Estimates for ideal, clean interfaces

Q: What does ML-r2SCAN+rVV10 give for CdS(110) (F-43m) with an YB2(10-11) (P6/mmm) overlayer (remark: this method failed a lab check: work of separation)?
A: The work of separation (WoS) is 1.76 J/m^2.

Q: What does ML-r2SCAN+rVV10 give for Mg(10-10) (P63/mmc) with a Pd2Si(10-10) (P-62m) overlayer?
A: The work of separation (WoS) is 2.43 J/m^2.

Task: estimate the ML-r2SCAN+rVV10 result for NiAl(110) (Pm-3m) with a Ta2B(211) (I4/mcm) overlayer.
Answer: work of separation (WoS) 4.18 J/m^2

Task: estimate the ML-r2SCAN+rVV10 result for Fm-3m KH(100) on Cmcm AgCuS(010).
Answer: work of separation (WoS) 0.3 J/m^2

Task: estimate the ML-r2SCAN+rVV10 result for HfRu(110) (Pm-3m) with a Hf3AlN(001) (Cmcm) overlayer.
Answer: work of separation (WoS) 3.62 J/m^2

Q: What does ML-r2SCAN+rVV10 give for TlInS2(0001) (P63/mmc) with a ScAs(100) (Fm-3m) overlayer (remark: this method failed a lab check: work of separation)?
A: The work of separation (WoS) is 0.36 J/m^2.

Task: estimate the ML-r2SCAN+rVV10 result for ZnTiO3(10-14) (R-3) with a GaN(110) (F-43m) overlayer.
Answer: work of separation (WoS) 1.02 J/m^2

Q: What does ML-r2SCAN+rVV10 give for R-3m RbLaO2(10-14) on Pnma Ba3GeO(010)?
A: The work of separation (WoS) is 0.66 J/m^2.

Q: What does ML-r2SCAN+rVV10 give for a Pt(001) coating on NaF(110) (remark: this method failed a lab check: a work of adhesion's change between two substrates)?
A: The interfacial cleavage energy is 0.66 J/m^2.

Q: What does ML-r2SCAN+rVV10 give for SrS(100) (Fm-3m) with a HoTl(100) (Pm-3m) overlayer (remark: this method failed a lab check: work of separation)?
A: The work of separation (WoS) is 1.07 J/m^2.

Task: estimate the ML-r2SCAN+rVV10 result for a Ti(0001) coating on Sr-terminated SrSnO3(010) (remark: this method failed a lab check: a work of adhesion's change between two substrates).
Answer: interfacial cleavage energy 1.84 J/m^2

Task: estimate the ML-r2SCAN+rVV10 result for PbCl2(100) (Pnma) with a Re(10-10) (P63/mmc) overlayer (remark: this method failed a lab check: work of separation).
Answer: work of separation (WoS) 1.31 J/m^2